Values estimated by a neural network.

[ML-r2SCAN] Ca2Ga2SiO6(OH)2 (I-42m): bulk modulus = 93 GPa
[ML-r2SCAN+U] CrSe2O5 (C2/c, monoclinic): bulk modulus = 45.0 GPa
[ML-r2SCAN+rVV10] CaLu2ZrSeS5 (Cm, monoclinic): bulk modulus = 48.4 GPa
[ML-r2SCAN+U+rVV10] V3SIBr6 (Cm, monoclinic): bulk modulus = 22.6 GPa
[ML-r2SCAN] BaSr8Ca3Te4S24 (P2_1, monoclinic): bulk modulus = 40.6 GPa
[ML-r2SCAN] Bi12TiO20 (I23): bulk modulus = 57 GPa
[ML-r2SCAN+rVV10] SnTa2O6 (P-31m, trigonal): bulk modulus = 103 GPa
[ML-LDA] Mo4TcSiH2 (Cm, monoclinic): bulk modulus = 282 GPa